Values estimated by a neural network for known or invented materials:

We ran ML-r2SCAN on SnPt4Ca2Si3 (P-4m2, no. 115) and found that its √⟨v_F²⟩ is 6.60 ×10⁵ m/s.
When BaZn9In3 (C2/m) is calculated with ML-r2SCAN, the √⟨v_F²⟩ is 8.6 ×10⁵ m/s.
When MgCoPdAu6 (C2/m) is calculated with ML-r2SCAN, the √⟨v_F²⟩ is 6.52 ×10⁵ m/s.
We ran ML-r2SCAN on LaMg2PtSn (I4mm) and found that its √⟨v_F²⟩ is 6.37 ×10⁵ m/s.
When Ag2Co3MgLa9 (Pmmn, no. 59) is calculated with ML-r2SCAN, the √⟨v_F²⟩ is 2.07 ×10⁵ m/s.
We ran ML-r2SCAN on ScGaB3 (Cmcm) and found that its √⟨v_F²⟩ is 6.93 ×10⁵ m/s.
When Sn5Ca3 (P-62m, no. 189) is calculated with ML-r2SCAN, the √⟨v_F²⟩ is 5.79 ×10⁵ m/s.
We ran ML-r²SCAN+rVV10 on Ti2Ga4Mg (Cmmm, no. 65) and found that its √⟨v_F²⟩ is 4.71 ×10⁵ m/s.